Surrogate-model predictions

Compound, Symmetry, System, Theory, Result
BN, F-43m, complex of a Ga_N substitution and a Co interstitial, estimated HSE06, binding energy (attraction positive) for Ga_N(-1) + Co_i(+1) → Ga_N–Co_i(0) 2.38 eV
fluorite CeO2, -, "O vacancy next to an extra, interstitial F atom", surrogate HSE06, E_B (neutral) 2.8 eV
wurtzite ZnO, P63mc, Mg_Zn-N_O complex, ML-predicted HSE06, pair binding energy (Mg_Zn(0) + N_O(-1) → Mg_Zn–N_O(-1)) -0.16 eV
diamond cubic Si, -, palladium at a silicon site paired with a nickel interstitial, ML-predicted HSE06, binding energy of the +1 complex 0.41 eV
wurtzite AlN, P63mc, C in place of one N atom next to Fe substituting for Al, ML-HSE06, association energy for C_N(-1) + Fe_Al(0) → C_N–Fe_Al(-1) 0.36 eV
zinc-blende GaSb, -, Y on the Ga site next to a Sb vacancy, ML-HSE06, Fermi-level-dependent binding energy at mid-gap 0.78 eV
monoclinic HfO2, P21/c, single P atom replacing Hf adjacent to the Cu-on-Hf substitution, ML-estimated HSE06, complex binding energy for total charge -4 0.26 eV
3C-SiC, -, Al_C-W_C complex, surrogate HSE06, binding energy (positive if they attract) (Al_C(0) + W_C(+2) → Al_C–W_C(+2)) 0.51 eV
monoclinic ZrO2, P21/c, In on Zr's site next to Se on O's site, surrogate HSE06, binding energy (Fermi level at the host's own trapped hole's level) 1.41 eV
zinc-blende BAs, -, C on As's site next to Mg on B's site, estimated HSE06, reaction energy gain for C_As(-1) + Mg_B(-1) + h⁺ → C_As–Mg_B(-1) 0.66 eV
θ-Al2O3, -, complex of the Si_Al substitutional defect and the N_i defect at nearest-neighbour separation, surrogate HSE06, pair binding energy for a Fermi level at mid-gap 1.08 eV
α-quartz SiO2, -, "nearest-neighbor pair of an extra, interstitial copper atom and substitutional cadmium on the silicon sublattice", ML-estimated HSE06, binding energy at E_F = the valence band's top 1.04 eV
"Hf0.5Zr0.5O2 in hafnia's polar orthorhombic form, with Hf and Zr in alternate (001) planes", -, lithium at a hafnium site next to an oxygen atom occupying a zirconium site, ML-predicted HSE06, fixed-charge binding energy (q = -2) 1.34 eV
rutile (TiO2), -, S on O's site next to Sc on Ti's site, surrogate HSE06, binding energy of the +5 complex 0.52 eV
GaAs, -, bromine replacing arsenic complexed with a vanadium interstitial defect, ML-estimated HSE06, "pairing energy (Br_As^{×} + vanadium_i^{•} ⇌ (Br_As–vanadium_i)^{•}, positive means attraction) 0.56 eV"
tetragonal SrTiO3, I4/mcm, one Ga atom in place of a host O atom with Sc substituting for Sr as its nearest neighbour, ML-estimated HSE06, "energy lowering upon pairing, Ga_O(0) + Sc_Sr(+1) → Ga_O–Sc_Sr(+1) 0.67 eV"